{"formula": "Fe9As2Te6", "sg": "Cmcm", "xc": "ML-DFT-r2SCAN", "formation energy [eV/atom]": -0.07}
{"formula": "ZnTl2Te4", "sg": "I-4", "xc": "ML-r²SCAN+rVV10", "formation energy [eV/atom]": -0.26}
{"formula": "Hf2MgGeRu", "sg": "P4/mmm", "xc": "ML-DFT-r2SCAN", "formation energy [eV/atom]": -0.38}
{"formula": "Ca3Ni4As4", "sg": "Pmmm", "xc": "ML-DFT-r2SCAN", "formation energy [eV/atom]": -0.82}
{"formula": "Y3RuAu2", "sg": "P4/mmm", "xc": "ML-DFT-r2SCAN", "formation energy [eV/atom]": -0.74}
{"formula": "MgNi2GeSe", "sg": "Cmcm", "xc": "ML-DFT-r2SCAN", "formation energy [eV/atom]": -0.45}
{"formula": "Y5Co2O2", "sg": "Cmce", "xc": "ML-r²SCAN+rVV10", "formation energy [eV/atom]": -1.43}
{"formula": "Al32Co35Ni5Ge8", "sg": "C2/m", "xc": "ML-DFT-r2SCAN", "formation energy [eV/atom]": -0.42}
{"formula": "LiAcOTe", "sg": "P4/nmm", "xc": "ML-DFT-r2SCAN", "formation energy [eV/atom]": -2.53}
{"formula": "Na2SiN2", "sg": "Ibam", "xc": "ML-DFT-r2SCAN", "formation energy [eV/atom]": -0.79}
{"formula": "C14H11CrNO2", "sg": "P-1", "xc": "ML-r²SCAN+rVV10", "formation energy [eV/atom]": -0.10}
{"formula": "La3Rh2Zn", "sg": "Pnma", "xc": "ML-DFT-r2SCAN", "formation energy [eV/atom]": -0.64}
{"formula": "BiNbO3", "sg": "Pmma", "xc": "ML-r²SCAN+rVV10", "formation energy [eV/atom]": -2.16}
{"formula": "CaLa6OsBr12", "sg": "R-3", "xc": "ML-r²SCAN+rVV10", "formation energy [eV/atom]": -1.95}
{"formula": "In3BC3", "sg": "Cmcm", "xc": "ML-r²SCAN+rVV10", "formation energy [eV/atom]": 0.24}
{"formula": "Co4Ru2OsGa5", "sg": "P3m1", "xc": "ML-DFT-r2SCAN", "formation energy [eV/atom]": -0.14}
{"formula": "La12Ag5In", "sg": "Pm", "xc": "ML-DFT-r2SCAN", "formation energy [eV/atom]": -0.20}
{"formula": "Li4Nb3Cd4AsSe4S12", "sg": "I-4", "xc": "ML-r²SCAN+rVV10", "formation energy [eV/atom]": -0.91}
{"formula": "Li3PO4", "sg": "P-43n", "xc": "ML-r²SCAN+rVV10", "formation energy [eV/atom]": -2.61}
{"formula": "ZrCoSi", "sg": "P21/m", "xc": "ML-DFT-r2SCAN", "formation energy [eV/atom]": -0.79}
{"formula": "BaMn2Rh2F12", "sg": "P-4m2", "xc": "ML-DFT-r2SCAN", "formation energy [eV/atom]": -2.63}
{"formula": "InRh2Pt2", "sg": "C2/m", "xc": "ML-DFT-r2SCAN", "formation energy [eV/atom]": -0.22}
{"formula": "Ba2In3Sn", "sg": "Cm", "xc": "ML-DFT-r2SCAN", "formation energy [eV/atom]": -0.63}
{"formula": "ThAlCu6SiTcSe4", "sg": "I-4m2", "xc": "ML-r²SCAN+rVV10", "formation energy [eV/atom]": -0.46}
{"formula": "MgHf3Ru2", "sg": "P4/mmm", "xc": "ML-DFT-r2SCAN", "formation energy [eV/atom]": -0.50}
{"formula": "Pb2YInS5", "sg": "Cmc2_1", "xc": "ML-r²SCAN+rVV10", "formation energy [eV/atom]": -1.16}
{"formula": "ScAu5Zn4", "sg": "P4/mmm", "xc": "ML-DFT-r2SCAN", "formation energy [eV/atom]": -0.38}
{"formula": "TiFe40Zn7", "sg": "Cm", "xc": "ML-DFT-r2SCAN", "formation energy [eV/atom]": 0.03}
{"formula": "Ti3SiB5", "sg": "Cmcm", "xc": "ML-DFT-r2SCAN", "formation energy [eV/atom]": -0.93}
{"formula": "V5Mn7Ga4", "sg": "R3m", "xc": "ML-DFT-PBEsol", "formation energy [eV/atom]": -0.22}
{"formula": "Nb3Mo2Pd5Rh5", "sg": "C2/c", "xc": "ML-DFT-r2SCAN", "formation energy [eV/atom]": -0.34}
{"formula": "Sc3Ti3Te2Pd", "sg": "Fmm2", "xc": "ML-DFT-r2SCAN", "formation energy [eV/atom]": -0.72}